Estimates, from a fitted model

Columns: ML-estimated transverse velocity [km/s]; ML-estimated shear modulus [GPa]
Mn2FeP = 3.41, 83
HoSnTe3 = 1.59, 16.4
Cs0.08K0.92 = 1.07, 0.99
Cu2.9Ag0.1SbSe4 = 1.98, 21.8
Sc5Sb3Ni = 2.78, 43.0
AsCo0.95Mo0.05Sb = 3.21, 82
YbPd0.96Co0.04Sb = 1.82, 30.2
Se2FeNiTi2 (R3m) = 2.91, 55